At the ML-r²SCAN level, Ru4Ti3Sb2(1 1 0) surface (space group No. 115) shows a surface energy σ of 1.84 J/m².
At the ML-r²SCAN level, Lu2Se2S (space group No. 71) (calculated at 300 K) shows an isotopically pure lattice thermal conductivity of 6.8 W m-1 K-1.